However they are worded, all statements below give machine-learned estimates of the named method's results, not calculations or measurements. Some random noise has been added.

Evaluating the E<sub>b</sub> for neutral defects (positive means attraction) for a defect pair of Cr at an interstitial site and vanadium at an interstitial site in silicon-I with estimated HSE06 gives 1.40 eV.
Evaluating the E$_{b}$ for neutral pair from neutral constituents (isolated defects minus complex) for a vacancy of B next to Cu on B's site in BN (F-43m) with estimated HSE06 gives 1.6 eV.
The entry for V(S)-Na(W) in tungstenite (WS2) (P63/mmc, #194) records the estimated HSE06 association energy (neutral pair from neutral constituents, energy released on pairing) as 2.2 eV.
The stepwise interstitial binding energy for the defect in diamond-cubic Ge made by adding Na at an interstitial site to the vacancy-dopant cluster Zn4V (remark: all defects neutral), according to estimated HSE06, is about 2.26 eV.
Density functional theory with estimated r2SCAN puts the relaxed interfacial work of separation for Cd(0001) deposited over O at 0.20 monolayer coverage on BaWO4(001) (scheelite structure) (remark: not checked against measurements) at 0.3 J m⁻².
